Estimates, from a fitted model

# ML-estimated heat of formation [eV per atom]; ML-estimated bulk modulus [GPa]; ML-estimated modulus of rigidity [gigapascals]; ML-estimated highest phonon frequency [meV]; ML-estimated Debye temperature [K]
Ni₂CaF₆: -2.91 85 37.2 63 443
HfCdI6: -0.92 14.3 8.0 22 114
Ag₈Tl₂GeTe₆S: -0.18 34.3 9.7 34 124
Sr12KInRu3O20: -2.57 107 48.8 81 377
LaF₂: -3.91 80 32.9 42 312
LuS₃Rh: -1.36 107 49.2 46 303
SnV₂O₆: -2.29 204 95 98 589
SbS (#14): -0.26 22.4 13.4 38 192
HfCdN₂: -1.01 181 86 76 374
Br₂S: -0.16 9.5 5.6 50 126
DyHO2: -2.90 110 52 280 395
Sr₂SeO₃: -2.42 71 35.8 80 331
Sn3Pd2: -0.51 99 31.4 23 219
Ni₆Ga₂₃Y₄: -0.48 95 48.6 32 337
DyLiCs₂I₆: -1.70 13.4 7.0 23 116
Sn₂Ge₂Mo₇: -0.06 210 91 38 383
MoMgSe₃: -0.92 58 31.7 44 261
CdEr: -0.39 65 31.1 14 214
Cd₃Ce: -0.31 57 24.6 17 189
InCu: -0.07 81 33.1 26 253
YGe₂: -0.66 76 32.5 30 282
Ba8SrMn3C6O24: -2.57 77 37.1 180 350
TeCl: -0.36 15.5 7.9 32 145
CsAgF₂: -1.99 32.2 9.5 36 160
Rb4Sr3Zr4TeO16: -3.02 107 58 93 435
Mn₂Rb₃C₆Cl₃F₁₀: -1.78 19.3 9.2 160 212
PrGa₃: -0.61 69 40.5 27 282
FeY₂Nd₄S₁₀: -2.14 75 33.5 44 292
SmCs₃I₆: -1.75 9.9 4.88 17 96.0
Pd₁₇Al₆Y₃Gd: -0.92 144 60 36 311
BeNa₃H₃O₄: -1.76 32.2 20.3 390 439
SbF₅: -2.26 14.2 14.5 92 234